Estimated by a model fitted to DFT

Ge-I, Be_Ge-Lu_Ge complex by estimated HSE06 → Fermi-level-dependent binding energy at mid-gap 0.3 eV
rutile SnO2 (P42/mnm), Cu_i interstitial beside a Ca atom occupying a Sn site by ML-estimated HSE06 → pair binding energy (Ca_Sn(-1) + Cu_i(+2) → Ca_Sn–Cu_i(+1)) 2.38 eV
CuAu-type InGaAs2, Ag on Ga's site next to Li on Ga's site, an ordered alloy by ML-predicted HSE06 → binding energy of the complex formed via Ag_Ga(-1) + Li_Ga(-1) → Ag_Ga–Li_Ga(-2) 0.16 eV
wurtzite ZnO, nearest-neighbor pair of substitutional iodine on the oxygen sublattice and beryllium in place of one zinc atom by surrogate HSE06 → binding energy at E_F = the conduction band's bottom 0.74 eV
MgO (Fm-3m), nearest-neighbour configuration of one Sn atom in place of a host Mg atom and Sb at a site normally held by Mg by ML-HSE06 → binding energy associated with Sb_Mg(+1) + Sn_Mg(0) → Sb_Mg–Sn_Mg(+1) 0.43 eV
wurtzite GaN, nearest-neighbor pair of interstitial Fe and an Al atom occupying a Ga site by estimated HSE06 → fixed-charge binding energy for Al_Ga(0) + Fe_i(0) → Al_Ga–Fe_i(0) 0.04 eV
diamond (C), nearest-neighbour pair of substitutional Ge on the C site and interstitial F by ML-estimated HSE06 → binding energy (positive if they attract) (Fermi level at the valence band's top) 0.41 eV
diamond cubic Si (Fd-3m), complex of substitutional Al on the Si sublattice and a vacant Si site by ML-estimated HSE06 → binding energy of the 0 complex 1.61 eV
bixbyite In2O3, Al_In-H_i complex by estimated HSE06 → Fermi-level-dependent binding energy at the host's own trapped hole's level -0.07 eV
anatase TiO2, As_O-Fe_Ti pair by surrogate HSE06 → pair binding energy (As_O(0) + Fe_Ti(-1) → As_O–Fe_Ti(-1)) 0.54 eV
β-Ga2O3, substitutional molybdenum on the gallium sublattice next to a Se_O substitution by estimated HSE06 → binding energy of the pair in charge state +2 0.02 eV
2H-MoS2, Nb_Mo-Ta_Mo complex by surrogate HSE06 → binding energy associated with Nb_Mo(-1) + Ta_Mo(-1) + h⁺ → Nb_Mo–Ta_Mo(-1) -0.22 eV